Machine-learning estimates, not calculations

HfO2 [Pca21], Se_O-Sr_Hf pair by surrogate HSE06 → pair binding energy at total charge +2 2.48 eV
4H-SiC [P63mc], interstitial H next to interstitial vanadium (V, which isn't a vacancy) by surrogate HSE06 hybrid DFT (remark: shallow levels aren't counted) → double donor level (+1/+2) above E_v 1.02 eV